formula & space group & method & figure of merit ρ0λ [×10⁻¹⁶ Ω m²] \\
\hline
Ag1 In2 Pt1 Sr1 & P4/nmm & ML-r²SCAN & 14.6 \\
Al1 Pt9 Ti2 & P4/mmm & ML-r²SCAN & 24.7 \\
Cu1 Ge3 In6 Rh6 & R3 & ML-r²SCAN & 23.0 \\
Ga1 Mg1 Sc1 & P63/mmc & ML-r²SCAN & 24.2 \\
Ga1 In15 Sn4 & P4/mmm & ML-r²SCAN & 9.1 \\
WCo5 & Cmmm & ML-r²SCAN & 10.6 \\
Ru4Ir5Cu & Pmmn & ML-r²SCAN & 7.9 \\
Al9 Au12 Ga5 Sn1 Sr14 & R3 & ML-r²SCAN & 40.2 \\
Mg2In10Ni6Ir & Cmcm & ML-r²SCAN & 17.3 \\
Al1 Cd1 Ir1 O6 & P-31c & ML-r2SCAN+U & 74 \\
Bi3 Cs1 Po4 Pu8 & R-3m & ML-r2SCAN+rVV10 & 127 \\
As1 Ge1 Th4 & P4/mcc & ML-r²SCAN & 19.1 \\
Mg1 O2 Pd9 & P4/mmm & ML-r²SCAN & 13.0 \\
Au8 La1 Se3 & R3m & ML-r²SCAN & 53.3 \\
Ge2 La1 Pd1 Ru1 & I-4m2 & ML-r²SCAN & 16.7 \\
Al1 Ir1 O4 & I41md & ML-r²SCAN & 191 \\